Surrogate-model predictions for real and hypothetical materials (not simulated directly)

compound & space group & functional & r2SCAN gap with the coupling [eV] \\
\hline
Ca$_{6}$H$_{10}$Cl$_{5}$ & P2$_{1}$ & ML-r²SCAN + SOC & 0.70 \\